{"compound": "Hf3Au2Ga", "space_group": "Fd-3m", "method": "ML-r²SCAN", "absorption cross section per unit volume of a small sphere in water from 700 to 1350 nm [μm²/μm³]": 4.63}
{"compound": "amorphous Si49B28Al23 oxide", "method": "ML-r²SCAN+rVV10", "remark": "a learned potential made the glass", "⟨CN_cation⟩": 3.75}
{"compound": "Ba4V4O11", "space_group": "Pm", "method": "ML-r²SCAN+U and HSE06", "effective d33 along the optimum direction [pC/N]": 6.9}
{"compound": "cubic double perovskite Sr2MnTeO6", "method": "ML-r²SCAN+U", "mass-specific isochoric heat capacity at 298 K [J g⁻¹ K⁻¹]": 0.442}